Surrogate-model predictions for possibly hypothetical materials (not first-principles results)

ML-GGA-PBEsol run on V2FePtN (No. 123) finished: electron-phonon resistivity at 300 K = 31.3 μΩ-cm
ML-r²SCAN run on ScTi3Ga2B6 (P63/mcm) finished: electron-phonon resistivity at 300 K = 19.2 μΩ-cm
ML-r²SCAN run on BaRh (No. 62) finished: electron-phonon resistivity at 300 K = 79 μΩ-cm
ML-r²SCAN run on PrPtSb2 (No. 63) finished: electron-phonon resistivity at 300 K = 39.7 μΩ-cm
ML-r²SCAN run on YAuSb2 (No. 129) finished: electron-phonon resistivity at 300 K = 27.6 μΩ-cm
ML-r²SCAN run on ZrSc3CrMoN6 (No. 38) finished: electron-phonon resistivity at 300 K = 70 μΩ-cm
ML-r²SCAN run on Ti4CuCd (P4/mmm) finished: electron-phonon resistivity at 300 K = 36.7 μΩ-cm
ML-r²SCAN run on Y3Hf17B3N15 (Pmm2) finished: electron-phonon resistivity at 300 K = 35.0 μΩ-cm
ML-r²SCAN run on TiC (No. 225) finished: electron-phonon resistivity at 300 K = 12.1 μΩ-cm
ML-r²SCAN run on SmMg3Ge (No. 129) finished: electron-phonon resistivity at 300 K = 22.7 μΩ-cm
ML-r²SCAN run on BaLaAu2 (Pmn21) finished: electron-phonon resistivity at 300 K = 79 μΩ-cm
ML-r²SCAN run on Mg3Sc9Ag4Rh (P4/mmm) finished: electron-phonon resistivity at 300 K = 50 μΩ-cm
ML-r²SCAN run on NaMo8In (No. 129) finished: electron-phonon resistivity at 300 K = 33.4 μΩ-cm
ML-r²SCAN run on AgSb3 (P-6m2) finished: electron-phonon resistivity at 300 K = 17.3 μΩ-cm
ML-r²SCAN run on YRu2Al2N (No. 123) finished: electron-phonon resistivity at 300 K = 29.2 μΩ-cm
ML-r²SCAN run on Sc2TiMn3N6 (No. 128) finished: electron-phonon resistivity at 300 K = 60 μΩ-cm
ML-GGA-PBEsol run on Mg6Ni12C2N (No. 123) finished: electron-phonon resistivity at 300 K = 36.8 μΩ-cm
ML-PBEsol with spin–orbit coupling run on PtGeAsSn (No. 160) finished: electron-phonon resistivity at 300 K = 26.6 μΩ-cm
ML-GGA-PBEsol run on Fe4Rh5 (I4/mmm) finished: electron-phonon resistivity at 300 K = 16.9 μΩ-cm
ML-r²SCAN run on Ca8Hf3Ir4N3 (No. 119) finished: electron-phonon resistivity at 300 K = 47 μΩ-cm
ML-r²SCAN run on Cu6N5As (No. 12) finished: electron-phonon resistivity at 300 K = 41.2 μΩ-cm
ML-PBEsol with spin–orbit coupling run on Ni3In (No. 221) finished: electron-phonon resistivity at 300 K = 12.4 μΩ-cm
ML-r²SCAN run on SrRu2As2 (No. 139) finished: electron-phonon resistivity at 300 K = 29.2 μΩ-cm
ML-r²SCAN run on La9Mg2Sc3As14 (No. 166) finished: electron-phonon resistivity at 300 K = 76 μΩ-cm